Calculated results with some random noise added

Calculations on H_i migration in cuprite cuprous oxide (Pn-3m) (charge state +1) with approximate DFT-r2SCAN yield a migration barrier (in all three dimensions) of 0.42 eV.

With approximate DFT-HSE06, we obtain for a nearest-neighbor F_O–Y_Al pair in corundum (alumina) (remark: some electrons of F_O–Y_Al(-2) may be the host's own) a transition level above valence band (-1/-2) of 7.53 eV.

With approximate DFT-HSE06, we obtain for a nearest-neighbor Li_Al–H_i pair in wurtzite aluminum nitride (P63mc) a transition level above valence band (0/-1) of 1.13 eV.

Calculations on a nearest-neighbor N_O–N_O pair in α-quartz silica (P3221) with approximate DFT-HSE06 (remark: the host may rearrange around N_O–N_O(0); N_O–N_O(0) may not be converged) yield a binding energy (positive if they attract) (between neutral defects) of 1.03 eV.

With approximate DFT-HSE06, we obtain for a nearest-neighbor Ge_Ga–Ge_Ga pair in α-gallium nitride a binding energy (positive if they attract) (Fermi level at the valence band's top) of -0.63 eV.

With approximate DFT-HSE06, we obtain for a nearest-neighbor C_Si–F_C pair in 4H-silicon carbide a transition level below conduction band (+1/0) of 1.35 eV.

Calculations on Be on In's site next to C on P's site in zinc-blende InP (F-43m) with approximate DFT-HSE06 yield a binding energy (positive if they attract) (Fermi level at mid-gap) of -0.94 eV.

Calculations on a nearest-neighbor B_N–C_N pair in h-boron nitride with approximate DFT-HSE06 yield a binding energy (positive if they attract) (Fermi level at mid-gap) of 0 eV.

With approximate DFT-HSE06, we obtain for a nearest-neighbor Ba_Hf–Lu_Hf pair in monoclinic hafnium oxide (P21/c) (remark: the host may rearrange around Ba_Hf–Lu_Hf(0); the host may rearrange around Ba_Hf–Lu_Hf(-1)) a transition level below conduction band (0/-1) of 4.44 eV.

Calculations on Sc on Hf's site next to Si on Hf's site in HfZrO4 (Pc) (an ordered alloy) with approximate DFT-HSE06 yield a binding energy (positive if they attract) (Fermi level at mid-gap) of -0.1 eV.

Calculations on a nearest-neighbor C_N–P_Si pair in Si2N2O (disilicon dinitride oxide) (Cmc21) with approximate DFT-HSE06 yield a binding energy (positive if they attract) (C_N(-1) + P_Si(-1) → C_N–P_Si(-2)) of -0.21 eV.

With approximate DFT-HSE06, we obtain for C on O's site next to F on O's site in monoclinic ZrO2 (P21/c) (remark: the host may rearrange around C_O(+4)) a binding energy (positive if they attract) (C_O(+4) + F_O(+1) → C_O–F_O(+5)) of -0.02 eV.

With approximate DFT-HSE06, we obtain for a nearest-neighbor As_Si–v_Si pair in diamond cubic silicon a transition level above valence band (+1/0) of 0.14 eV.

Calculations on Au migration by the interstitial mechanism in Ga2O3 (C2/m) (β-phase, charge +1) with approximate DFT-HSE06 yield a migration barrier (along [0 1 0]) of 0.4 eV.

Calculations on Y migration by the vacancy mechanism in GaSb (F-43m) (zinc-blende, on Ga's site, paired with a vacancy of Ga, charge -3) with approximate DFT-r2SCAN (remark: The lowest form's or the saddle's largest moves, in the smaller cell and then in HSE06, add up to over 0.8 Å, so HSE06's value is less sure) yield a migration barrier (in all three dimensions) of 1.94 eV.

Calculations on F_O in cubic scandium oxide with approximate DFT-HSE06 yield a transition level below conduction band (+1/0) of 0.2 eV.

Calculations on vacancy-assisted diffusion of substitutional nitrogen on carbon sites in rock-salt tantalum carbide (Fm-3m) with approximate DFT-r2SCAN yield a migration barrier (in all three dimensions) of 3.95 eV.

Calculations on a nearest-neighbor Ca_Y–F_O pair in cubic yttrium oxide (Ia-3) with approximate DFT-HSE06 (remark: a level of Ca_Y–F_O(-1) may be missing) yield a transition level above valence band (-1/-2) of 5.6 eV.

Calculations on a nearest-neighbor N_As–Te_As pair in ZB gallium arsenide with approximate DFT-HSE06 yield a binding energy (positive if they attract) (N_As(0) + Te_As(+1) → N_As–Te_As(+1)) of -0.22 eV.

Calculations on Na on Zn's site next to Si on Zn's site in wurtzite ZnO (P63mc) with approximate DFT-HSE06 (remark: a level of Na_Zn may be missing) yield a binding energy (positive if they attract) (between neutral defects) of 4.23 eV.

Calculations on H_i migration in ordered zinc-blende In0.5Ga0.5As (P-4m2) (charge state +1) with approximate DFT-r2SCAN yield a migration barrier (along [0 1 0]) of 0.28 eV.